Estimates, from a fitted model

# ML-estimated volume per atom [Å³/atom]
LaRbO3 18.09
In0.25Ga0.75As [F-43m] 23.8
ZnH6I2O3 [P-1] 15.39
K4Fe2CuO2F8 14.56
KScSi2O6 12.70
ReF9Ga3SCl4 17.97
Nd3Bi5O12 16.61
Cs3Pr3P4Se16 30.6